Rough figures, taken from calculations and perturbed at random

| formula | case | method | result |
|---|---|---|---|
| wurtzite GaN | C on Ga's site next to Mg on Ga's site | approximate HSE06 | reaction energy gain for C_Ga(+2) + Mg_Ga(-1) → C_Ga–Mg_Ga(+1) 1.6 eV |
| bixbyite In2O3 | substitutional N on the O sublattice beside Ga replacing an In atom | approximate HSE06 | binding energy (positive if they attract) (Ga_In(0) + N_O(+2) → Ga_In–N_O(+2)) 0.86 eV |